Estimates for ideal, clean interfaces

film of molybdenum mononitride (11-20) on Pd3Sn(111) by ML-estimated r2SCAN+rVV10 -> work of separation 2.72 J/m²
P4/mmm FePt(100) on Cmcm La3TaO7(001) by ML-estimated r2SCAN+rVV10 (remark: this method failed a lab check: work of separation) -> work of separation 2.12 J/m²